1. tetragonal antimony tritelluride (Sb2Te3) (space group P-42_1m), substitutional N impurity at the Te site, in the growth that favours it most: ML-r2SCAN+rVV10 with HSE06 band edges (remark: further charges may be stable) formation energy with Fermi level in mid gap 2.7 eV